Machine-learning estimates, not calculations

* RbTbS2(10-14)/monoclinic HfZrO4(10-2) [ferroelectric hafnia (210)]: estimated r2SCAN+rVV10 work of separation 1.14 J/m^2